Machine-learning estimates for materials that may not exist (not calculations):

rhombohedral RbLuSe<sub>2</sub>(11-20) on a cubic KZnF<sub>3</sub>(100) substrate was studied in ML-r2SCAN+rVV10 (remark: this method failed a lab check), where its work of interfacial separation equals 1.0 J m-2.
cubic VIr<sub>3</sub>(110) on a cubic Na(110) substrate, lattice match 2 was studied in ML-r2SCAN+rVV10 (remark: this method failed a lab check), where its work of interfacial separation equals 2.0 J m-2.
cubic YP(100) on a tetragonal BaSrTi<sub>2</sub>O<sub>6</sub>(110) [perovskite (100)] substrate was studied in ML-r2SCAN+rVV10 (remark: this method failed a lab check), where its work of interfacial separation equals 1.5 J m-2.
Within ML-r2SCAN+rVV10, monoclinic TaSe<sub>3</sub>(10-1) on a cubic Ag(111) substrate (remark: this method failed a lab check) is found to have a work of interfacial separation of 0.8 J m-2.
Within ML-r2SCAN+rVV10, rhombohedral Bi<sub>3</sub>Se<sub>4</sub>(0001) on a cubic MgAl<sub>2</sub>O<sub>4</sub>(111) substrate (remark: this method failed a lab check) is found to have a work of interfacial separation of 1.2 J m-2.
cubic CrN(100) on a cubic RbAu(100) substrate, lattice match 2 was studied in ML-r2SCAN+rVV10 (remark: this method failed a lab check), where its work of interfacial separation equals 0.8 J m-2.
Within ML-r2SCAN+rVV10, cubic ZnSe(110) on a rhombohedral RbErS<sub>2</sub>(0001) substrate (remark: this method failed a lab check) is found to have a work of interfacial separation of 0.2 J m-2.
P-3m1 Sb2Te(0001) on Pmc21 AlGaP2(100) [wurtzite (11-20)] was studied in ML-r2SCAN+rVV10 (remark: this method failed a lab check), where its work of interfacial separation equals 0.4 J m-2.
orthorhombic CdP<sub>2</sub>(100) on a rhombohedral Sr<sub>3</sub>V<sub>2</sub>O<sub>8</sub>(0001) substrate was studied in ML-r2SCAN+rVV10 (remark: this method failed a lab check), where its work of interfacial separation equals 0.6 J m-2.
Within ML-r2SCAN+rVV10, I4/mmm KAgO(110) on Pca21 ZrO2(100) (remark: this method failed a lab check) is found to have a work of interfacial separation of 0.9 J m-2.
hexagonal Ti<sub>5</sub>Si<sub>3</sub>(10-10) on a rhombohedral B<sub>6</sub>As(10-11) substrate was studied in ML-r2SCAN+rVV10 (remark: this method failed a lab check), where its work of interfacial separation equals 4.2 J m-2.
rhombohedral LaCuO<sub>2</sub>(01-12) on a trigonal TiS<sub>2</sub>(0001) substrate was studied in ML-r2SCAN+rVV10 (remark: this method failed a lab check), where its work of interfacial separation equals 0.6 J m-2.